Estimated by a model fitted to DFT

According to estimated r2SCAN+rVV10, I4/m Zr5Te4(100) on Pbam Ru5Si3(010) has a work of separation (WoS) of 2.14 J/m².

According to estimated r2SCAN+rVV10, P42/mnm TiO2(101) on P-31m CaSb2O6(10-11) has a work of separation (WoS) of 1.27 J/m².

At the estimated r2SCAN+rVV10 level, PtSb(10-11) on ZrAl3(001) shows a work of separation (WoS) of 3.44 J/m².

According to estimated r2SCAN+rVV10, a film of TiAl(101) on layered boron nitride-type BN(0001) (remark: this method failed its lab check) has an interfacial cleavage energy of 0.29 J/m².